The following values are all machine-learning estimates of the named functional's results, rather than calculations or measurements. Some random noise has been added.

Property: separation energy per unit area (after relaxation, impurity kept on the side that minimizes the energy); system: the ruthenium (0001)/Ti-ended lead titanate (100) interface with H at a coverage of 0.20 ML (remark: this method failed a lab check: a work of adhesion's change between two substrates); estimated r2SCAN+rVV10 value: 1.6 J/m^2.
This section concerns a Pd–Br defect pair (Pd<sub>W</sub>–Br<sub>S</sub>) in 2H-tungsten disulfide, whose binding energy (positive if they attract) (between neutral defects) in estimated HSE is 2.3 eV.
Result for an overlayer of tin (100) on zirconium silicate (101) with 11.9 O atoms per square nanometre at the buried interface (remark: not checked against measurements), estimated r²SCAN level, impurity-modified work of separation: 1.0 J/m^2.
Applied to a film of sodium (110) on TiO2-ended strontium titanate (001) with 1.3e15 atoms/cm² of B at the interface (remark: not checked against measurements), estimated r²SCAN gives the relaxed work of separation (impurity left on the energetically preferred surface) as 0.9 J/m^2.
Evaluating the neutral-pair binding energy for Cr at a site normally held by Mo next to the V_Mo defect in ML molybdenum disulfide with estimated HSE gives about 0.59 eV.
The estimated r2SCAN+rVV10 number for the relaxed separation work of nickel monoaluminide (110)/N-ended ditantalum nitride (-12-11) with C at a dose of 2.9e14 cm^-2 between film and substrate (remark: this method has passed no lab check, and failed one on pairs that react) is 3.1 J/m^2.
The E_bind (> 0 is attractive) for neutral defects for an antimony–carbon defect pair (Sb(Ce)–Cᵢ) in fluorite CeO₂, according to estimated HSE, is about 3.64 eV.
With the estimated r²SCAN functional, the interfacial dopant segregation energy for one Cr atom in an interstitial position at the boundary between silicon (001) and a film of a-Al0.6Si0.4O1.7 (remark: an idealized interface; a learned potential made the glass) works out to about 0.1 eV.
The E_bind (neutral defects, energy cost of separating the pair) obtained with estimated HSE for copper substituting for nitrogen complexed with gold substituting for nitrogen in sinoite (Si2N2O) is about 1.38 eV.
Estimated r²SCAN predicts the work of separation (relaxed separated slabs minus the joined interface, per unit area, with the impurity on its preferred side) for molybdenum (110) on Pd-ended PdCoO2 (0001) with 5.8 atoms/nm² of B trapped beneath the film (remark: not checked against measurements) to be 4.6 J/m^2.
The estimated HSE value of the binding energy of the complex for neutral defects (positive means attraction) for a nearest-neighbor F_P–O_i pair in zinc-blende indium monophosphide (F-43m, No. 216) is 2.37 eV.
With the estimated HSE functional, the binding energy (positive if bound) for neutral pair from neutral constituents for a vacancy of Zr next to Sn on Si's site in ZrSiO4 (I41/amd) works out to about 2.1 eV.
For a system consisting of the interface between cadmium (0001) and hafnium carbide (001) containing O at 13.1 atoms per nm² (remark: this method has passed no lab check, and failed one on pairs that react), the estimated r2SCAN+rVV10 interfacial work of separation is 1.1 J/m^2.
